## HfTi2GeN [Cmcm]
ML-DFT-r2SCAN results
heat of formation: -1.24 eV/atom